Output of a DFT surrogate (not calculations).

We ran ML-r2SCAN+rVV10 on monolayer MoTe2 on TaS2 and found that its rigid work of separation is 0.36 J/m^2.